Q: What does ML-r2SCAN give for a dilute Ag solute in Ni (Im-3m)?
A: The heat of solution with respect to the pure elemental solute is 1.35 eV.

Task: estimate the ML-r2SCAN result for the dilute limit of Ba doping in Ag.
Answer: heat of solution with respect to the pure elemental solute 1.05 eV

Task: estimate the ML-r2SCAN result for the dilute limit of Se doping in Sn (I4_1/amd).
Answer: heat of solution with respect to the pure elemental solute -0.20 eV

Q: What does ML-r2SCAN give for the dilute limit of Y doping in Cu?
A: The heat of solution with respect to the pure elemental solute is 1.07 eV.

Task: estimate the ML-r2SCAN result for the dilute limit of Tc doping in fcc Ti.
Answer: heat of solution with respect to the pure elemental solute -0.45 eV

Task: estimate the ML-r2SCAN result for the dilute limit of Ge doping in Sb (Fm-3m).
Answer: heat of solution with respect to the pure elemental solute 0.21 eV

Task: estimate the ML-r2SCAN result for the dilute limit of Ca doping in fcc Sc.
Answer: heat of solution with respect to the pure elemental solute 1.00 eV

Q: What does ML-r2SCAN give for the dilute limit of Sc doping in Ru (P6_3/mmc)?
A: The heat of solution with respect to the pure elemental solute is -0.11 eV.